ML estimates for possibly hypothetical materials (not simulated directly).

ML-r2SCAN meta-GGA run on orthorhombic Cs₂KSr₃H₁₈N₉ (space group Cmc2₁, orthorhombic), (1 1 0) facet finished: predicted electronic band gap of the surface = 2.68 eV
ML-r2SCAN+rVV10 run on Pd (001) on a VSi₂ (112̄1) substrate (remark: this method failed a lab check) finished: work of adhesion W_ad (at most 2γ_metal) = 4.27 J m-2
ML-r2SCAN meta-GGA run on tetragonal Mo₄Al₃Ge (space group P4/mmm, tetragonal) finished: figure of merit ρλ along the optimal transport axis = 9.1 ×10⁻¹⁶ Ω m²
ML-r2SCAN meta-GGA run on LaAl2Ge2 (space group I4/mmm) finished: absorption cross section per unit volume of a small sphere in water from 400 to 700 nm = 11.4 μm²/μm³
ML-r2SCAN meta-GGA run on rhombohedral Mg₈InSn₃Rh₄ (space group R3m, rhombohedral) finished: V/N = 18.6 A^3/atom
ML-r2SCAN meta-GGA run on Pt3Cu2In (space group P-3m1) finished: elastic stiffness C13 = 124 GPa
ML-r2SCAN meta-GGA run on trigonal BaTaAsO₆ (space group P3̄1c, trigonal) finished: predicted band gap with SOC = 3.09 eV
ML-r2SCAN meta-GGA run on tetragonal NbNi₉Si₂ (space group P4/mmm, tetragonal) finished: mean sound velocity v_m = 3.98 km s⁻¹
ML-r2SCAN meta-GGA run on hexagonal Zr₃Rh₂YIn₃ (space group P6̄2m, hexagonal) finished: hyperbolic window width = 0.000 eV
ML-r2SCAN meta-GGA run on Ba2Pt2InSn3 (space group Cm) finished: unscreened Drude plasma energy = 3.75 eV
ML-r2SCAN meta-GGA run on tetragonal Ba₇Ca₅La₂Cd₄Pt₈ (space group I4̄m2, tetragonal) finished: SOC-corrected cohesive energy = 3.71 eV/atom
ML-r2SCAN meta-GGA run on rhombohedral IrPd₂AgCd₄ (space group R3̄m, rhombohedral) finished: intensity reflection coefficient at 450 nm = 48.3 %